| Crystal | Space group | Method | Remark | Result |
|---|---|---|---|---|
| Nb3Se | Pm-3n | ML-DFT-r2SCAN | - | ρ(300 K) 35.9 μΩ cm |
| Ti₂Pt₃Br₃Cl₁₂ | C2/m, monoclinic | ML-DFT-HSE06 | - | predicted bandgap 0.94 eV |
| La₅Mg₂Sc₁₃In₃ | P2/m, monoclinic | ML-DFT-r2SCAN | - | ω_p 1.47 eV |
| CdMg₂O₃ | Aea2, orthorhombic | ML-DFT-r2SCAN | without LO-TO splitting | ω_max(Γ) 589 cm⁻¹ |